Surrogate-model predictions

With ML-predicted r2SCAN+rVV10, we obtain for P63/mmc AuSn(10-10) on Fm-3m GeTe(111) (remark: this method failed a lab check: work of separation) an ideal work of separation (W_sep) of 0.7 J/m2.

With ML-predicted r2SCAN+rVV10, we obtain for MgAs4(100) (P4_12_12) with a Rh2P(100) (Fm-3m) overlayer (remark: this method failed a lab check: work of separation) an ideal work of separation (W_sep) of 3 J/m2.

Calculations on YCo5(0001) (P6/mmm) with a CuAl(10-1) (C2/m) overlayer with ML-predicted r2SCAN+rVV10 yield an ideal work of separation (W_sep) of 3.9 J/m2.

With ML-predicted r2SCAN+rVV10, we obtain for Ti2GaN(10-10) (P6_3/mmc) with a MgPd(100) (Pm-3m) overlayer an ideal work of separation (W_sep) of 2.1 J/m2.

Calculations on LaRu2(100) (Fd-3m) with a LuRh2(110) (Fd-3m) overlayer with ML-predicted r2SCAN+rVV10 yield an ideal work of separation (W_sep) of 3.8 J/m2.

With ML-predicted r2SCAN+rVV10, we obtain for LiI(100) (Fm-3m) with a Co(0001) (P6_3/mmc) overlayer (remark: this method failed a lab check: work of separation) an ideal work of separation (W_sep) of 0.6 J/m2.

With ML-predicted r2SCAN+rVV10, we obtain for Li2Te(111) (Fm-3m) with a Nb5Se4(100) (I4/m) overlayer (remark: this method failed a lab check: work of separation) an ideal work of separation (W_sep) of 0.2 J/m2.

Calculations on TaSi2(10-10) (P6_422) with a VNi3(101) (I4/mmm) overlayer with ML-predicted r2SCAN+rVV10 yield an ideal work of separation (W_sep) of 5.1 J/m2.